Compound & Space group & Functional & Modulus of rigidity [GPa] \\
\hline
Nb$_6$Mo$_5$Co intermetallic & Immm & ML-r²SCAN & 85 \\